Approximate values from a learned model for possibly hypothetical materials (not first-principles results)

amorphous Zr57Ga36Ca7 oxide
functional: ML-r2SCAN with HSE06's shift
remark: a learned potential made the glass; this method failed a lab check
predicted optical band gap E_g from the Tauc plot: 5.12 eV

amorphous In₉Si₉₁
functional: ML-r2SCAN+rVV10
remark: a learned potential made the glass
formation energy per atom: 0.20 eV atom⁻¹

(110)-oriented MgSiP₂ surface (space group I4̄2d)
functional: ML-r2SCAN meta-GGA
E_surf: 0.88 J m-2

CaSiTeO₆ (space group P312), temp. 300 K
functional: ML-r2SCAN meta-GGA
isotopically pure lattice thermal conductivity: 14.2 W/m·K

amorphous Sb76Ta18Mg6 oxynitride with 39% N
functional: ML-HSE06 hybrid DFT
remark: a learned potential made the glass
predicted band gap (tail states included): 2.65 eV

TaZr₇O₁₆ (space group P1)
functional: ML-r2SCAN meta-GGA
predicted VBM–CBM gap: 0.55 eV

SnAlTi₃B₃O₁₃ (space group P1̄)
functional: ML-r2SCAN meta-GGA
ε(0): 25.9

junction between β-AlₓIn₁₋ₓGaO₃ (x = 0.5) and β-Ga₂O₃ on β-In₀.₂₅Ga₁.₇₅O₃(001)
functional: an ML model of a dielectric-dependent hybrid + SOC
remark: this method failed a lab check
conduction band offset E_c(β-Ga₂O₃) − E_c(β-Al₀.₅In₀.₅GaO₃): -0.06 eV